ML estimates for materials that may not exist

Formula  Symmetry  Case  Theory  Result
monoclinic Er₃FeSi₃  C2/m  (201̄) facet  ML-RPBE  energy of adsorption of CO (GGA-RPBE) -1.47 eV
monoclinic Ca₃Cu₄Sn₄  C2/m  (112̄) facet  an ML model of the study of adsorption in HSE06+D4 (starting from r²SCAN+rVV10's structures)  HSE06-D4 adsorption energy of CO -0.98 eV
cubic ordered Mg₀.₂₅Zn₀.₇₅O  P4̄3m  (100) facet  an ML model of the study of adsorption in HSE06 (starting from r²SCAN's structures)  adsorption energy E_ads of CO calculated with the HSE06 hybrid functional -0.56 eV
monoclinic PdIn  C2/m  (313̄) facet  an ML model of the study of adsorption in HSE06 (starting from r²SCAN's structures)  adsorption energy E_ads of OH calculated with the HSE06 hybrid functional 0.23 eV
rhombohedral Ba₂InTe₂As  R3̄m  (0001) facet  an ML model of the study of adsorption in HSE06 (starting from r²SCAN's structures)  H adsorption energy (HSE06) 0.77 eV
cubic ScNi₃  Pm3̄m  (111) facet  ML-RPBE  energy of adsorption of CO (GGA-RPBE) -2.02 eV
orthorhombic Sr₂SiN₂  Cmce  (010) facet  ML-r2SCAN  H adsorption energy (r2SCAN) -0.61 eV
orthorhombic Y₂PtZn₃  Pmm2  (111) facet  ML-RPBE  ΔE_H (RPBE) -0.42 eV
tetragonal Sc₂MgPd₂  P4/mbm  (201) facet  ML-r2SCAN  F adsorption energy (r2SCAN) -2.86 eV
tetragonal TiTaIn₂  P4/mmm  (001) facet  ML-RPBE  ΔE_H (RPBE) -0.38 eV
tetragonal Mg₂IrAg  P4/mmm  (001) facet  ML-r2SCAN  O adsorption energy (r2SCAN) -0.98 eV
NiZnP  F-43m  (110) surface  ML-RPBE  energy of adsorption of CH₃ (GGA-RPBE) 0.86 eV
triclinic Nb₂MoTe₄  P1̄  (010) facet  ML-RPBE  ΔE_H (RPBE) 0.18 eV
orthorhombic K₂Sn₂Se₃  Pmmn  (012) facet  an ML model of the study of adsorption in HSE06 (starting from r²SCAN+rVV10's structures)  S adsorption energy (HSE06) 0.24 eV
Ba3MgIn3Ga  Pmna  (102) surface  ML-r2SCAN  H adsorption energy (r2SCAN) -0.48 eV
Cr4GaAlC2  P-6m2  (10-11) surface  an ML model of the study of adsorption in HSE06+D4 (starting from r²SCAN+rVV10's structures)  adsorption energy of sulfur from HSE06 with the D4 dispersion correction -2.26 eV
hexagonal ScNb₃S₆  P6₃22  (0001) facet  ML-RPBE  ΔE_C (RPBE) 3.90 eV
monoclinic Sc₄Te₅O  Cm  (010) facet  ML-RPBE  ΔE_S (RPBE) -0.89 eV
tetragonal Na₃C₄  P4₂/mbc  (110) facet  ML-BEEF-vdW, on RPBE's structures  BEEF-vdW hydrogen adsorption energy E_ads 0.10 eV
orthorhombic NiRhP  Pnma  (101) facet  ML-RPBE  ΔE_N (RPBE) 0.96 eV
Y2Se3  Fddd  (010) surface  ML-RPBE  ΔE_H (RPBE) 0.99 eV
rhombohedral ordered Ti₀.₅Zr₀.₅N  R3̄m  (101̄4) facet  ML-RPBE  ΔE_H (RPBE) 0.04 eV
monoclinic ScTi₂O₅  C2/c  (001) facet  ML-r2SCAN  ΔE_CO* (r2SCAN) -0.98 eV
orthorhombic RbMg₂Cd₂Sb₃  Pmmm  (110) facet  an ML model of the study of adsorption in HSE06+D4 (starting from r²SCAN+rVV10's structures)  adsorption energy of sulfur from HSE06 with the D4 dispersion correction -0.78 eV
triclinic Sc₂Mo₅N₅  P1  (100) facet  ML-r2SCAN  ΔE_OOH* (r2SCAN) 1.93 eV
trigonal Cs₂RbRe₃Br₁₂  P3₁21  (101̄0) facet  an ML model of the study of adsorption in HSE06+D4 (starting from r²SCAN+rVV10's structures)  adsorption energy of hydrogen from HSE06 with the D4 dispersion correction 0.27 eV
orthorhombic Pd₂Ge₃  Pnma  (201) facet  ML-r2SCAN  ΔE_CO* (r2SCAN) -0.72 eV
Ta6SiC4  Cmcm  (130) surface  ML-RPBE  ΔE_S (RPBE) -2.20 eV
rhombohedral C₁₆O₁₅  R3̄m  (101̄4) facet  ML-RPBE  ΔE_H (RPBE) 0.11 eV
Ca7Zn4Ge6  Cmmm  (010) surface  an ML model of the study of adsorption in HSE06+D4 (starting from r²SCAN's structures)  adsorption energy of hydrogen from HSE06 with the D4 dispersion correction -0.42 eV
rhombohedral Lu₄Zr₃O₁₂  R3̄  (0001) facet  ML-r2SCAN  O adsorption energy (r2SCAN) 2.85 eV
monoclinic Zr₂H₃C₆Se₄SBr  P2₁/c  (100) facet  an ML model of the study of adsorption in HSE06+D4 (starting from r²SCAN+rVV10's structures)  HSE06-D4 adsorption energy of CO -0.19 eV